ML-r2SCAN+rVV10 shifted to the HSE06 gap predicts that K3BiF6 [P21/c] has an optical absorption coefficient for vertical transitions at a wavelength of 589 nm of 0.0 per μm.

ML-r2SCAN+rVV10 shifted to the HSE06 gap gives ordered InAs0.875Sb0.125 [F-43m] an optical absorption coefficient for vertical transitions at a wavelength of 589 nm of 16.7 per μm.

ML-r2SCAN shifted to the HSE06 gap gives Ca2Na2IrO6 [C2/m] an optical absorption coefficient for vertical transitions at a wavelength of 589 nm of 0.0 per μm.

ML-r2SCAN+rVV10 shifted to the HSE06 gap predicts that RbPaAt6 [C2/m] has an optical absorption coefficient for vertical transitions at a wavelength of 589 nm of 0.1 per μm.

ML-r2SCAN+rVV10 shifted to the HSE06 gap predicts that NaRb2Ag3Sb2 [R-3m] has an optical absorption coefficient for vertical transitions at a wavelength of 589 nm of 10.0 per μm.

ML-r2SCAN+rVV10 shifted to the HSE06 gap predicts that Y3Mn3Bi6Se16S8 [Pca21] has an optical absorption coefficient for vertical transitions at a wavelength of 589 nm of 16.5 per μm.

ML-r2SCAN+rVV10 shifted to the HSE06 gap gives RbCs2AgBr4 [Cmcm] an optical absorption coefficient for vertical transitions at a wavelength of 589 nm of 0.0 per μm.

ML-r2SCAN+rVV10 shifted to the HSE06 gap predicts that C28H24N2O4Mo2 [P-1] has an optical absorption coefficient for vertical transitions at a wavelength of 589 nm of 0.0 per μm.